ML estimates (not first-principles results).

[ML-HSE06] FrAgPtF6 (space group #59): predicted bandgap = 3.72 eV
[ML-HSE06] AlCoSb2 (space group #51): predicted bandgap = 0.00 eV
[ML-HSE06] Ba21AlBr28Cl18 (space group #1): predicted bandgap = 1.69 eV
[ML-HSE06] BaHo6Si7O24 (space group #11) (remark: 4f levels left out): predicted bandgap = 6.62 eV